Neural-network predictions for materials that may not exist (not calculations)

ML-HSE06 predicts that Mg2Ga2O3 (space group P2/m) has a predicted band gap of 0.00 eV.
ML-r2SCAN+rVV10 predicts that ZnCdGeSeS3 (space group P21) (remark: without LO-TO splitting) has a top optical phonon of 383 cm⁻¹.
ML-r2SCAN+rVV10 with HSE06 band edges gives interstitial H in As2S3 (space group P-1) (in the growth regime where the defect forms most readily) (remark: further charges may be stable) a formation energy with Fermi level in mid gap of 1.42 eV.
ML-r²SCAN predicts that Lu3GaS2 (space group Immm) has a resistivity at 300 K of 25.8 μΩ cm.
ML-r2SCAN on a learned potential's paths predicts that migration of the F vacancy in Ba4Ta14F23 (space group Cmmm) (path: the easiest) has a migration barrier of 1.03 eV.
ML-HSE06 gives Ce3Ti2N6 (space group I4/mmm) a predicted band gap of 0.00 eV.
ML-r2SCAN+rVV10 with HSE06 band edges predicts that monolayer SnS2 on TiSe2 (remark: this method failed a lab check) has an electron barrier of 0.51 eV.
ML-HSE06 predicts that Be on the K site in KBePO4 (space group P21/c) (remark: further charges may be stable) has a transition level above valence band (0/-1) of 6.03 eV.
ML-r²SCAN gives BaAu3GaS4 (space group C2/c) a mean electron mass of 0.45 electron masses.
ML-r2SCAN on a learned potential's paths predicts that migration of the O vacancy in LiSrGaO3 (space group Cc) (ion charge: -2, path: the easiest) has a migration barrier of 0.60 eV.
ML-HSE06 predicts that AgNbSe2 (space group P213) has an energy of formation of -0.63 eV per atom.
ML-HSE06 gives amorphous magnesium lanthanum scandium oxide (Mg0.68La0.28Sc0.04O1.16) (remark: a learned potential made the glass) a predicted gap with tail states of 4.62 eV.
ML-r²SCAN gives Ba2AgO2Br (space group R-3m) a mean electron mass of 0.95 electron masses.
ML-r2SCAN+rVV10 predicts that amorphous (Al0.9In0.1)2O3 (remark: a learned potential made the glass) has a Young's modulus of 157 GPa.
ML-HSE06 predicts that amorphous As77Al12Sc11 oxide (remark: a learned potential made the glass) has a predicted gap with tail states of 4.64 eV.
ML-r²SCAN predicts that Y2ThGeON4 (space group I4/mcm) has a mean electron mass of 1.01 electron masses.